ML estimates:

compound & symmetry & method & workfunction [eV] \\
\hline
cubic Pd12VSr3 (111) surface & Im-3m & ML-r2SCAN & 3.5 \\